Machine-learning estimates, not calculations

{"compound": "fluorite ThO₂(110) with a C40 NbGe₂(101̄0) overlayer", "method": "ML-predicted r²SCAN+rVV10", "remark": "this method failed a lab check: work of separation", "W_sep [J/m²]": 1.49}
{"compound": "I41/a HfGeO4(001) on I-42m Zr3GeO8(001)", "method": "ML-predicted r²SCAN+rVV10", "W_sep [J/m²]": 3.15}
{"compound": "Fm-3m ScSe(100) on Pm-3m ZrIr3(100)", "method": "ML-predicted r²SCAN+rVV10", "W_sep [J/m²]": 3.34}
{"compound": "P4/mmm PdHg(101) on Im-3m Cs(100)", "method": "ML-predicted r²SCAN+rVV10", "W_sep [J/m²]": 0.97}
{"compound": "K(110)/calcite-type MgCO₃(101̄4) interface", "method": "ML-predicted r²SCAN+rVV10", "remark": "this method failed a lab check: a work of adhesion's change between two substrates", "W_sep [J/m²]": 0.53}
{"compound": "NiAs-type RhTe(101̄0) with a cubic TiN(100) overlayer", "method": "ML-predicted r²SCAN+rVV10", "W_sep [J/m²]": 0.83}
{"compound": "Pm-3m LaPb3(100) on Fm-3m HfN(100)", "method": "ML-predicted r²SCAN+rVV10", "W_sep [J/m²]": 1.51}
{"compound": "Fm-3m GeTe(100) on Pnma CaH2(001)", "method": "ML-predicted r²SCAN+rVV10", "W_sep [J/m²]": 0.55}
{"compound": "Im-3m Cs(110) on Pm-3m MgPd(110)", "method": "ML-predicted r²SCAN+rVV10", "W_sep [J/m²]": 0.77}
{"compound": "TiO₂(100) [P4₂/mnm] with a hexagonal Ru₂B₃(101̄2) overlayer", "method": "ML-predicted r²SCAN+rVV10", "remark": "this method failed a lab check: work of separation", "W_sep [J/m²]": 1.72}
{"compound": "cubic HoTl(111) with a rhombohedral MoB₂(101̄4) overlayer", "method": "ML-predicted r²SCAN+rVV10", "W_sep [J/m²]": 2.57}
{"compound": "trigonal La₂O₂S(011̄1) with a cubic LaMg(100) overlayer", "method": "ML-predicted r²SCAN+rVV10", "remark": "this method failed a lab check: work of separation", "W_sep [J/m²]": 1.19}
{"compound": "tetragonal TaO₂(110) with a hexagonal PdTe(101̄0) overlayer", "method": "ML-predicted r²SCAN+rVV10", "W_sep [J/m²]": 0.9}
{"compound": "Pm-3m LuPd(110) on I-42d CuBSe2(101)", "method": "ML-predicted r²SCAN+rVV10", "remark": "this method failed a lab check: work of separation", "W_sep [J/m²]": 1.91}
{"compound": "rhombohedral Cs₂O(101̄4) with a rhombohedral RbLuS₂(101̄1) overlayer", "method": "ML-predicted r²SCAN+rVV10", "W_sep [J/m²]": 0.4}
{"compound": "Al(001)/Co2Si-type Ni₂Si(210) interface", "method": "ML-predicted r²SCAN+rVV10", "remark": "this method has passed no lab check, and failed one on pairs that react", "W_sep [J/m²]": 3.18}
{"compound": "tetragonal ZrO₂(001) with an α-W(110) overlayer", "method": "ML-predicted r²SCAN+rVV10", "remark": "this method failed a lab check: work of separation", "W_sep [J/m²]": 2.2}
{"compound": "cubic Li₂S(110) with a tetragonal CuInSe₂(110) overlayer", "method": "ML-predicted r²SCAN+rVV10", "W_sep [J/m²]": 1.03}
{"compound": "Fm-3m LiF(100) on Pnnm OsP2(101)", "method": "ML-predicted r²SCAN+rVV10", "W_sep [J/m²]": 0.28}
{"compound": "Fm-3m NbN(100) on Pnnm RuSb2(010)", "method": "ML-predicted r²SCAN+rVV10", "remark": "this method failed a lab check: work of separation", "W_sep [J/m²]": 1.5}
{"compound": "Pm-3m RuAl(100) on I-4 Ni3P(100)", "method": "ML-predicted r²SCAN+rVV10", "W_sep [J/m²]": 4.88}
{"compound": "X₁-La₂SiO₅(100) with a CsCl-type NdZn(100) overlayer", "method": "ML-predicted r²SCAN+rVV10", "remark": "this method failed a lab check: work of separation", "W_sep [J/m²]": 1.33}
{"compound": "P-62m Pd2Si(10-10) on Pnnm Ti2Se(110)", "method": "ML-predicted r²SCAN+rVV10", "W_sep [J/m²]": 3.42}
{"compound": "Fm-3m Au(111) on R-3m RbTbSe2(0001)", "method": "ML-predicted r²SCAN+rVV10", "remark": "this method failed a lab check: work of separation", "W_sep [J/m²]": 0.46}
{"compound": "tetragonal TeO₂(100) with a hcp Os(101̄0) overlayer", "method": "ML-predicted r²SCAN+rVV10", "remark": "this method failed a lab check: work of separation", "W_sep [J/m²]": 1.55}
{"compound": "orthorhombic CoAsS(010) with a monoclinic ZnAs₂(100) overlayer", "method": "ML-predicted r²SCAN+rVV10", "W_sep [J/m²]": 0.97}
{"compound": "CaCu5-type ThIr₅(0001) with a hexagonal Hf₂S(0001) overlayer", "method": "ML-predicted r²SCAN+rVV10", "W_sep [J/m²]": 6.21}
{"compound": "Rh(001)/SiO₂(111) (α-cristobalite type) interface", "method": "ML-predicted r²SCAN+rVV10", "remark": "this method failed a lab check: a work of adhesion's change between two substrates", "W_sep [J/m²]": 1.03}
{"compound": "Y(0001)/X1 oxyorthosilicate-type La₂SiO₅(1̄01) interface", "method": "ML-predicted r²SCAN+rVV10", "remark": "this method failed a lab check: a work of adhesion's change between two substrates", "W_sep [J/m²]": 1.49}
{"compound": "tetragonal MoSi₂(110) with a hexagonal Nb₂AlC(0001) overlayer", "method": "ML-predicted r²SCAN+rVV10", "W_sep [J/m²]": 5.12}
{"compound": "face-centered cubic Ag(110) with an anti-ThCr2Si2-type La₂BiO₂(101) overlayer", "method": "ML-predicted r²SCAN+rVV10", "W_sep [J/m²]": 1.23}
{"compound": "W(110)/Zr-terminated orthorhombic perovskite-type CaZrO₃(010) interface", "method": "ML-predicted r²SCAN+rVV10", "remark": "this method failed a lab check: a work of adhesion's change between two substrates", "W_sep [J/m²]": 1.98}